compound  functional  remark  hole barrier from the first layer into the second [eV]
In₀.₉₃₇₅Ga₀.₀₆₂₅As₀.₉₃₇₅Sb₀.₀₆₂₅/Al₀.₃₇₅Ga₀.₆₂₅As₀.₄₃₇₅Sb₀.₅₆₂₅, coherently strained to (001)-oriented InP  ML-HSE06+SOC  this method failed a lab check  -0.07